a ZrF₄(211̄) slab (P2₁/c) (from the bulk band edges) was studied in ML-r2SCAN meta-GGA, where its ionization energy equals 10.89 eV.
a Ba₃SrNb₂O₉(011̄1) slab (P3̄m1) (from the bulk band edges) was studied in ML-r2SCAN meta-GGA, where its ionization energy equals 4.06 eV.